Task: estimate the ML-r2SCAN+rVV10 result for amorphous Sn73Se27 (remark: a learned potential made the glass).
Answer: E_form -0.06 eV atom⁻¹

Q: What does ML-r2SCAN+rVV10 give for monolayer BiOI on PdTe2?
A: The unrelaxed work of adhesion is 0.23 J/m2.

Q: What does ML-RPBE give for AlTiTe3Cl(0001) (space group P-3m1)?
A: The DFT-RPBE adsorption energy E_ads of H is 0.30 eV.

Q: What does ML-r2SCAN give for the (210) surface of CsF (space group Fm-3m) (from the bulk band edges)?
A: The ionization energy is 5.77 eV.

Task: estimate the ML-HSE06 with spin–orbit coupling result for In0.1875Ga0.8125P0.8125Sb0.1875/Al0.9375Ga0.0625As on Ge(110) (remark: this method failed a lab check).
Answer: conduction band lineup (Al0.9375Ga0.0625As measured from In0.1875Ga0.8125P0.8125Sb0.1875) -0.15 eV

Q: What does ML-r2SCAN give for amorphous Zn92Te8 oxide (remark: a learned potential made the glass)?
A: The static relative permittivity is 12.9.

Task: estimate the ML-r2SCAN result for Re in Ti at 500 K.
Answer: grain boundary segregation free energy -0.44 eV

Task: estimate the ML-r2SCAN with HSE06 band edges result for Bi on S's site in KNbS6 (space group Cc) (remark: further charges may be stable).
Answer: acceptor level (−/0) above E_v 1.10 eV

Task: estimate the ML-r2SCAN+rVV10 result for nickel(001) in contact with Mo-terminated strontium molybdate(IV) (001) (cubic perovskite type) (remark: this method failed a lab check).
Answer: W_sep 2.63 J/m2

Task: estimate the ML-r2SCAN result for PbZnFe2O6 (space group C2/c).
Answer: estimated band gap E_g 0.91 eV

Q: What does ML-r2SCAN give for Ca4As2O (space group I4/mmm)?
A: The m_e* is 0.34 mₑ.

Q: What does ML-r2SCAN give for RhSn10Si4SbO32 (space group Fmmm)?
A: The estimated band gap E_g is 1.10 eV.

Q: What does ML-HSE06 give for a-MgSiTiOx (Mg:Si:Ti = 76:20:4) (remark: a learned potential made the glass)?
A: The estimated gap with tail states is 4.78 eV.

Q: What does ML-r2SCAN give for the (100) surface of MgAu6Zn (space group P4/mmm)?
A: The workfunction is 4.73 eV.

Task: estimate the ML-r2SCAN result for Al3InSn (space group P2_1/m).
Answer: formation energy from the elements 0.14 eV atom⁻¹

Task: estimate the ML-r2SCAN+U, with HSE06's ε∞ result for Hf3O5 (space group Cc).
Answer: static dielectric constant κ 22.3

Task: estimate the ML-RPBE result for BaAuSn2(110) (space group Cmcm).
Answer: DFT-RPBE adsorption energy E_ads of N 0.92 eV

Q: What does ML-r2SCAN give for the neutral germanium vacancy in MnFeGe (space group Pnma) (Ge-rich)?
A: The formation enthalpy is 2.02 eV.

Task: estimate the ML-PBEsol result for ErRhSb (space group F-43m).
Answer: modulus of rigidity 42.6 GPa

Q: What does ML-r2SCAN give for Os3O2(O2)3(01-15) (space group R-3m)?
A: The DFT-r2SCAN adsorption energy of atomic hydrogen is -1.26 eV.

Task: estimate the ML-r2SCAN+rVV10 result for monoclinic CaGa4O7(20-1) on a cubic tantalum nitride (100) substrate, coincidence cell 2 (remark: this method failed a lab check).
Answer: W_sep 2.04 J/m2

Task: estimate the ML model of a dielectric-dependent hybrid with spin–orbit coupling result for the Ba0.5Ca0.5Sn0.5Ti0.5O3/Ba0.5Pb0.5HfO3 heterojunction on KTa0.5Nb0.5O3(001) (remark: this method failed a lab check).
Answer: conduction band lineup (Ba0.5Pb0.5HfO3 measured from Ba0.5Ca0.5Sn0.5Ti0.5O3) -0.30 eV

Q: What does ML-r2SCAN+rVV10 give for cubic sodium bromide (100) on a rhombohedral molybdenum disulfide (0001) substrate (remark: this method failed a lab check)?
A: The W_sep is 0.24 J/m2.

Task: estimate the ML-r2SCAN result for SrPd (space group P6_3/mmc).
Answer: compression modulus 44.8 GPa

Task: estimate the ML-DD-RSH-CAM result for the oxygen vacancy in molybdenum trioxide (space group Pbcn) (remark: further charges may be stable).
Answer: donor level (0/+) above E_v 3.65 eV

Q: What does ML-HSE06 give for Li6BaCd2O6 (space group R-3)?
A: The estimated band gap E_g is 3.92 eV.

Task: estimate the ML-r2SCAN result for Cs2AsTe3(100) (space group P2_1/c) (from the bulk band edges).
Answer: ionization energy 3.71 eV

Q: What does ML-r2SCAN+rVV10 give for Mg4Mn4SnGe3Te12 (space group Pmm2)?
A: The modulus of rigidity is 16.3 GPa.

Q: What does ML-HSE06 give for Li3InF6 (space group C2/c)?
A: The estimated band gap E_g is 7.76 eV.

Q: What does ML-r2SCAN give for IrPd2Al2Pb (space group I4/mmm)?
A: The ω_p is 5.25 eV.

Q: What does ML-r2SCAN give for the neutral boron vacancy in Mg2AgB2 (space group R-3m) (B-rich)?
A: The formation enthalpy is 2.28 eV.

Task: estimate the ML-r2SCAN result for TaFe3(01-18) (space group R-3m).
Answer: workfunction 4.21 eV